Output of a DFT surrogate for possibly hypothetical materials (not first-principles results).

crystal  symmetry  case  method  remark  result
amorphous Ni57P22Bi21 oxide  -  -  ML-r2SCAN  a learned potential made the glass  dielectric constant κ (static) 13
amorphous Ta2O5 on GaN  -  -  ML-r2SCAN with hybrid band edges  a learned potential made the glass; this method failed a lab check  CBO (barrier for electrons) 1.3 eV
TaGaCoP₃S₁₄  P1̄  -  ML-r2SCAN+rVV10  -  G-modulus 11 GPa
argyrodite Cu₇PS₆  P2₁3  at 300 K  ML-r2SCAN  -  lattice thermal conductivity κ_l in the absence of isotopic disorder 0.6 W m⁻¹ K⁻¹
amorphous Ga₀.₇Sc₀.₃O₁.₅/GaN interface  -  -  ML-r2SCAN with hybrid band edges  a learned potential made the glass; this method failed a lab check  CBO (barrier for electrons) 0.8 eV
Y₃Be  Pm3̄m  -  ML-r2SCAN  -  electron-phonon resistivity at 300 K 108 μΩ·cm
amorphous Si₀.₈Zn₀.₂O₁.₈/single-layer MoS₂ interface  -  -  ML-r2SCAN with hybrid band edges  a learned potential made the glass; this method failed a lab check  CBO (barrier for electrons) 2.3 eV
CSb7  Fmmm  (010) surface  ML-r2SCAN+rVV10  -  surface formation energy 0.3 J/m²
Ba₃Sr₂Y₃AgBi₃O₁₈  F4̄3m  -  ML-HSE06  without LO-TO splitting  highest phonon wavenumber at q = 0 (without LO–TO splitting) 713 cm-1
platinum containing dissolved gold at 800 kelvin  -  -  ML-r2SCAN  -  free energy of grain boundary segregation -0.1 eV
PbN₃H₂Se  P1̄  -  ML-r2SCAN  -  electron band mass 0.7 mₑ
Rb₄Ba₈ScGa₁₁O₂₄  P2/m  -  ML-r2SCAN  -  G-modulus 42 GPa